Approximate values: calculated results with some random noise added.

For the [0 1 0] migration barrier for He diffusing interstitially in ordered crystalline InGaZnO₄ (q = 0), the approximate HSE06 hybrid DFT value is 1.17 eV.
Approximate HSE06 hybrid DFT predicts the dopant energy at the interface relative to that in bulk Si₀.₂₅Ge₀.₇₅ for P substituting for Ge or Si at the interface of Ge grown on Si₀.₂₅Ge₀.₇₅(001) (1.59×10¹⁴/cm²) (remark: the alloy is an ordered stand-in) to be about -0.02 eV.
For the Ru (101̄1) grain boundary with O at interstitial site 3, the approximate r²SCAN (Ansatz, on a learned potential's structure, cutoff ev: 650, mesh ang: 32) segregation energy per point defect is -0.41 eV.
Checked the approximate r²SCAN+rVV10 work of separation W_sep for the hexagonal TiB₂(101̄1)/cubic CdSe(110) interface (remark: this method failed a lab check: work of separation) and got 1.4 J m⁻².
